Throughout this document, values are a machine-learned model's estimates of what the named functional would produce, not calculations or measurements. Some random noise has been added.

Result for the complex formed by interstitial H and interstitial S in θ-Al2O3, surrogate HSE06 level, E_bind (neutral defects, energy cost of separating the pair): 3.1 eV.
The value we adopt for the surrogate HSE06 sequential binding energy (energy with which the preformed neutral cluster holds one further neutral interstitial) of the defect in germanium made by adding one molybdenum atom in an interstitial position to a single AlV defect is about 2.6 eV.
Going by surrogate r²SCAN, the work of separation (relaxed separated slabs minus the joined interface, per unit area, with the impurity on its preferred side) for Rh(001)/bixbyite-structured In₂O₃(110) with oxygen at 0.84 monolayer coverage between film and substrate (remark: not checked against measurements) should be 0.4 J/m2.
Surrogate HSE06 pair dissociation energy (energy needed to split the neutral pair into isolated neutral defects) for 1L WS₂ containing cobalt occupying one W site and the lithium adatom as nearest neighbours: 2.25 eV.
The surrogate HSE06 data give the E_bind for neutral pair from neutral constituents (isolated defects minus complex) for the (C_i + Be_Si) complex in silicon as about 2.3 eV.
Property: binding energy Eb for neutral pair from neutral constituents (energy released on pairing); system: the complex formed by an In-on-Si substitution and a Si-site vacancy in zinc-blende Si0.5Ge0.5 (F-43m, long-range-ordered alloy); surrogate HSE06 value: about 1.5 eV.
If surrogate HSE06 is used for a V_Ga-O_As pair in CuAu-type In0.5Ga0.5As (ordered arrangement of the alloy atoms), the resulting pairing energy (neutral pair from neutral constituents, isolated defects minus complex) is 1.75 eV.
With exchange and correlation described by surrogate r²SCAN, the interface segregation energy (referenced to the dopant inside the semiconductor, negative if the best interface site attracts it) for the tantalum interstitial in the interfacial region of BaGe₆/Si(110) (remark: an idealized interface) is -0.9 eV.
At the surrogate r²SCAN level, the interfacial segregation energy (energy at the preferred interface site, taking the semiconductor interior as zero) for a single silver interstitial at the boundary between Ge(001) and a film of AuCu (relaxed from COD 9004223) (remark: an idealized interface) is -1.6 eV.
Checked the surrogate r²SCAN work of adhesion (energy per area to part the interface into relaxed surfaces, leaving the impurity where the energy is lower) for Ag(001) on Ta-terminated ε-TaN-structured TaN(0001) with 5.1 hydrogen atoms per square nanometre between them (remark: not checked against measurements) and got 2.3 J/m2.
The work of adhesion (energy per area to part the interface into relaxed surfaces, leaving the impurity where the energy is lower) that surrogate r2SCAN+rVV10 assigns to Cr(110) on LiTaO₃(10-10) with sulfur at an areal density of 5.0 nm^-2 between them (remark: this method failed a lab check: a work of adhesion's change between two substrates) is 0.6 J/m2.
With exchange and correlation described by surrogate HSE06, the binding energy of the complex (positive means attraction) for neutral pair from neutral constituents for Mg_Si–Na_i in Si is 1.2 eV.
